According to ML-r2SCAN+rVV10, AgCl3CsK in P21/m, No. 11 has an energy separation to the next conduction band of 1.32 eV.
According to ML-r2SCAN, Ge2Hf3 in P4/mbm, No. 127 has an optical dielectric constant (real part, 633 nm) of 5.3.